Crystal & Space group & Case & Functional & Remark & Formation energy in the +2 charge state with the Fermi level at the valence band maximum [eV] \\
\hline
AgBi2InSe5 & Cmc21, No. 36 & vacant Se site, at the chemical potential limit most favorable to the defect & ML-r2SCAN with HSE06 band edges & further charges may be stable & 0.08 \\
ZnV2O6 & C2/m, No. 12 & Ni replacing Zn, at the chemical potential limit most favorable to the defect & ML-r2SCAN with HSE06 band edges & further charges may be stable & -1.57 \\
Ca4Te3Se & P-43m & Ca vacancy, in the growth that favours it most & ML-r2SCAN+rVV10 with HSE06 band edges & further charges may be stable & 1.34 \\
Be2SnSe4 & I-4 & Sn on Be's site, in the growth that favours it most & ML-r2SCAN+rVV10 with HSE06 band edges & further charges may be stable & -0.77 \\
YSbO4 & P21/c, No. 14 & O self-interstitial, at the chemical potential limit most favorable to the defect & ML-r2SCAN with HSE06 band edges & further charges may be stable & 0.94 \\
AlGaAs2 & I-42d & interstitial Ga, in the growth that favours it most & ML-r2SCAN+rVV10 with HSE06 band edges & further charges may be stable & 1.59 \\
Ag2BeGeS4 & I-4, No. 82 & S-on-Ge antisite defect, at the chemical potential limit most favorable to the defect & ML-r2SCAN with HSE06 band edges & further charges may be stable & 1.48 \\
Hf2ON2 & I4/mmm, No. 139 & Si replacing N, at the chemical potential limit most favorable to the defect & ML-r2SCAN with HSE06 band edges & further charges may be stable & 2.23 \\
Mg3HgS4 & Pmn21 & Ni on Mg's site, in the growth that favours it most & ML-r2SCAN with HSE06 band edges & further charges may be stable & 0.04 \\
YBiO3 & Pnma & S on O's site, in the growth that favours it most & ML-r2SCAN with HSE06 band edges & further charges may be stable & 1.44 \\
SrMgSi2O6 & C2/c, No. 15 & N replacing O, at the chemical potential limit most favorable to the defect & ML-r2SCAN with HSE06 band edges & further charges may be stable & 0.27 \\
Sc3YO6 & R-3, No. 148 & Y-on-Sc antisite defect, at the chemical potential limit most favorable to the defect & ML-r2SCAN with HSE06 band edges & further charges may be stable & -0.47 \\
SrMg3SiN4 & I41/a & Si vacancy, in the growth that favours it most & ML-r2SCAN with HSE06 band edges & further charges may be stable & 3.05 \\
CaCuZnMnSe4 & P2, No. 3 & vacant Se site, at the chemical potential limit most favorable to the defect & ML-r2SCAN with HSE06 band edges & further charges may be stable & 0.84 \\
CaBi2HfO6 & R3, No. 146 & vanadium replacing Hf, at the chemical potential limit most favorable to the defect & ML-r2SCAN with HSE06 band edges & further charges may be stable & -2.05 \\
Ga7AlO12 & P-1, No. 2 & Cu replacing Ga, at the chemical potential limit most favorable to the defect & ML-r2SCAN with HSE06 band edges & further charges may be stable & 0.31 \\